In₀.₆₂₅Al₀.₃₇₅As/In₀.₁₈₇₅Al₀.₈₁₂₅As₀.₅Sb₀.₅ heterostructure on GaP(001) by ML-HSE06+SOC (remark: this method failed a lab check) → electron barrier from the first layer into the second -0.1 eV
trigonal CsKReF₆ [P-31c, trigonal] by ML-DFT-r2SCAN → energy of formation -2.8 eV per atom
Sr3Ce2ZrAs6 [C2/m] by ML-DFT-HSE06 → predicted band gap 0.8 eV
cubic Tl₃MnF₄ [Pm-3m, cubic] by ML-r2SCAN+U → predicted band gap 1.8 eV
orthorhombic manganese tungsten oxide (001) surface [Cmcm, orthorhombic], from the bulk band edges by ML-DFT-HSE06 → ionization potential 6.9 eV
cubic Ca₃GeO [Pm-3m, cubic], substitutional antimony on the germanium site (Sb(Ge)), at the defect's most favorable μ limit by ML-r2SCAN with HSE06 band edges (remark: further charges may be stable) → formation energy with Fermi level in mid gap 0.3 eV
LiCaP [Pnma], (210) surface by ML-r2SCAN+rVV10 → surface energy 1.0 J/m²
a-Al₂₁.₅Sr₁₃.₂Si₆.₆O₅₈.₇ by an ML model of a learned potential → density 3.3 g/cm³
Zn(0001) (P6₃/mmc)/Zr₅Te₄(110) (I4/m) by ML-r2SCAN+rVV10 (remark: this method failed a lab check) → work of separation 0.9 J/m²
monoclinic EuBS₃O₁₂ (20-1) surface [C2/c, monoclinic] by ML-r2SCAN+rVV10 → ionization potential 8.7 eV
RbLaTi2O6 [Pm-3m] by ML-DFT-HSE06 → predicted band gap 3.3 eV
a-Si₂₈.₃La₇.₇Ti₂.₇O₃₆.₈N₂₄.₅ by an ML model of a learned potential → density 3.6 g/cm³